Task: estimate the ML-r²SCAN+rVV10 result for Zn3B2Se6 (space group Pmm2, #25).
Answer: mh* 0.65 m_0

Task: estimate the ML-DD-RSH-CAM result for a Cu vacancy defect in Co3Cu12Ge8Se2S23 (space group C2/m, #12) (remark: further charges may be stable).
Answer: (-/0) charge transition level above the VBM 0.12 eV

Q: What does ML-r²SCAN+U+rVV10 give for FeSb3O6 (space group R3c, #161)?
A: The predicted band-gap energy is 2.28 eV.

Q: What does ML-r²SCAN give for a neutral N vacancy in Li2HfN2 (space group P-3m1) (N-rich)?
A: The energy of formation is 4.68 eV.

Q: What does ML-r²SCAN give for a dilute Si solute in Al (space group Fm-3m)?
A: The solution energy E_sol (elemental solute reference) is 0.66 eV.

Task: estimate the ML-r²SCAN+U result for FeSbO3 (space group R3m).
Answer: modulus of rigidity 37.5 GPa

Task: estimate the ML-r²SCAN result for Ag3PbCl2F6 (space group C2/m, #12).
Answer: predicted band-gap energy 0.00 eV

Task: estimate the ML-r²SCAN result for Y3CoAl2 (space group Pnma).
Answer: Drude plasma energy ħΩ_p 1.58 eV

Task: estimate the ML-r²SCAN result for Mn3Al (space group I4/mmm, #139).
Answer: modulus of rigidity 69 GPa

Task: estimate the ML-r²SCAN+rVV10 with HSE06 band edges result for Nb3B2(110) (P4/mbm) on Ba3In2O6(001) (I4/mmm) (remark: this method failed a lab check).
Answer: Schottky barrier to the conduction band -0.42 eV

Task: estimate the ML-r²SCAN result for the (312) surface of Zn3CoS4 (space group P-4m2).
Answer: ionization potential 5.91 eV

Q: What does ML-r²SCAN+rVV10 give for amorphous Mg61Al30Hf9 oxide (remark: a learned potential made the glass)?
A: The elastic modulus is 134 GPa.